Estimated by a model fitted to DFT

monoclinic HfO2, Br on O's site next to W on Hf's site by ML-HSE06 (remark: shallow levels aren't counted) → transition level above valence band (+5/+3) 0.31 eV
alpha-Al2O3, Ta_Al substitution paired with an extra, interstitial C atom by surrogate HSE06 (remark: shallow levels aren't counted) → transition level above valence band (-3/-4) 8.09 eV
4H-SiC, Ge_Si-Be_i pair by ML-HSE06 (remark: shallow levels aren't counted) → position of the +2/0 level above the VBM 2.04 eV